* LiEuTiO4 in Pbcm, no. 57: ML-DFT (r2SCAN) (remark: without LO-TO splitting) maximum zone-center phonon frequency (no LO-TO splitting) 811 cm⁻¹
* LaBO3 in Cc, no. 9, (2 0 -1) surface plane: ML-DFT (r2SCAN) specific surface energy 0.86 J m-2
* hexagonal AlB2 (10-11) deposited on trigonal TiTe2 (0001): ML-r2SCAN+rVV10 (remark: this method failed a lab check) work of separation W_sep 0.58 J m-2
* FeZr2B2 in P4/mbm, no. 127, (2 0 1) surface plane: ML-DFT (r2SCAN) specific surface energy 2.43 J m-2
* CaLu2O4 in Cmcm: ML-hybrid DFT (HSE06) predicted bandgap energy 4.65 eV
* AlInTeSe4 in I4/m, no. 87, (1 0 0) surface plane, from the bulk band edges: ML-r2SCAN+rVV10 ionisation energy 6.11 eV
* ScZn11Al in Imm2, no. 44: ML-DFT (r2SCAN) E_f -0.14 eV atom⁻¹
* BaTeSe3 in Pnma, no. 62: ML-r2SCAN+rVV10 shear modulus μ 16.0 GPa
* V2MgS6 in C2/m, interstitial Mg: ML-hybrid DFT (HSE06) (remark: further charges may be stable) donor level (0/+1) above Ev 0.87 eV
* Zn2GeSiP4 in I-4, no. 82, Si vacancy: ML-r2SCAN with HSE06 band edges (remark: further charges may be stable) acceptor ionization energy (-1/0) 1.60 eV
* Pd5Al2 in Cccm, neutral Pd vacancy, Pd-rich: ML-DFT (r2SCAN) E_f 1.43 eV
* orthorhombic LaCrO3 (100) deposited on cubic AlSb (110): ML-r2SCAN+rVV10 (remark: this method failed a lab check) work of separation W_sep 1.41 J m-2